Machine-learning estimates, not calculations

compound & theory & remark & ideal work of separation [J m-2] \\
\hline
P4/mbm Nb₃Si₂(110)/Pbcn W₂C(101) & estimated r2SCAN+rVV10 & - & 4.61 \\
P-62m TaN(10-10) on Pm-3m K3OI(110) & estimated r2SCAN+rVV10 & this method failed a lab check: work of separation & 0.64 \\